Estimates for ideal, clean interfaces

estimated r²SCAN+rVV10 run on R-3m Sb(0001) on P-3m1 BaMg2Bi2(0001) (remark: this method failed a lab check: work of separation) finished: work of separation = 0.39 J/m²